{"formula": "interface of In0.25Al0.125Ga0.625As with AlAsP (P fraction 0.625), pseudomorphic on In0.25Ga0.75As(001)", "xc": "ML-HSE06 + spin-orbit coupling", "remark": "this method failed a lab check", "conduction band offset (AlAs0.375P0.625 relative to In0.25Al0.125Ga0.625As) [eV]": 0.01}